Estimated by a model fitted to DFT

Within surrogate r2SCAN+rVV10, hexagonal ZrB2 (11-20)/tetragonal AgAuF4 (100) (remark: this method failed a lab check: work of separation) is found to have an interface separation energy of 3.83 J/m².

fcc Ag (110)/α-V2C (010) was studied in surrogate r2SCAN+rVV10, where its interface separation energy equals 2.52 J/m².

NiAs-type RhTe (10-10)/cubic Fe (100) was studied in surrogate r2SCAN+rVV10, where its interface separation energy equals 2.04 J/m².

Within surrogate r2SCAN+rVV10, F-43m CuCl(100) on Ibam SiS2(010) is found to have an interface separation energy of 0.4 J/m².

Within surrogate r2SCAN+rVV10, cubic RuAl (100)/bcc Na (100) is found to have an interface separation energy of 1.78 J/m².

Within surrogate r2SCAN+rVV10, Td-WTe2 (001)/orthorhombic V3B4 (112) is found to have an interface separation energy of 0.85 J/m².

Within surrogate r2SCAN+rVV10, hexagonal Co (10-10)/tetragonal La2O2Te (102) (remark: this method failed a lab check: work of separation) is found to have an interface separation energy of 1.28 J/m².

cubic SrPd2 (111)/cubic Ti2C (111) was studied in surrogate r2SCAN+rVV10, where its interface separation energy equals 2.8 J/m².

tetragonal YSi2 (001)/orthorhombic Sr2Ge (001) was studied in surrogate r2SCAN+rVV10 (remark: this method failed a lab check: work of separation), where its interface separation energy equals 1.36 J/m².

Within surrogate r2SCAN+rVV10, fcc Ac (111)/fcc Pt (111) is found to have an interface separation energy of 4.24 J/m².

Within surrogate r2SCAN+rVV10, Fm-3m Ag(100) on Im-3m Li(110) is found to have an interface separation energy of 1.96 J/m².

orthorhombic SrRuO3 (100)/cubic AgCl (100) was studied in surrogate r2SCAN+rVV10 (remark: this method failed a lab check: work of separation), where its interface separation energy equals 0.81 J/m².

Within surrogate r2SCAN+rVV10, orthorhombic Ti6Ge5 (011)/hexagonal La (0001) is found to have an interface separation energy of 2.5 J/m².

Within surrogate r2SCAN+rVV10, hexagonal LiPd (10-10)/trigonal MgBr2 (0001) (remark: this method failed a lab check: work of separation) is found to have an interface separation energy of 0.47 J/m².

Within surrogate r2SCAN+rVV10, Ibam Ti6Ge5(110) on P63/mmc AgCoO2(0001) (remark: this method failed a lab check: work of separation) is found to have an interface separation energy of 2.64 J/m².

Within surrogate r2SCAN+rVV10, I4/mmm TiH2(101) on Pnma MoO3(100) (remark: this method failed a lab check: work of separation) is found to have an interface separation energy of 1.72 J/m².